Neural-network predictions for materials that may not exist:

ML-r2SCAN meta-GGA run on BaSrMo2O6 (Fm-3m), (211) surface finished: surface energy = 1.44 J/m2
ML-r²SCAN+rVV10 with HSE06 band edges run on SrCuAs(0001)/magnesium boron nitride (101̄0) stack finished: valence offset (film less substrate) = 2.52 eV